Machine-learning estimates, not calculations

crystal, space group, system, method, remark, result
diamond cubic silicon, #227, palladium–sulfur defect pair (Pd(Si)–S(Si)), ML-predicted HSE06, shallow levels aren't counted, (+/0) CTL above the VBM 0.67 eV
hafnon (hafnium silicate), -, carbon–sodium defect pair (C(Hf)–Na(i)), surrogate HSE06, shallow levels aren't counted, (4-/5-) CTL above the VBM 6.79 eV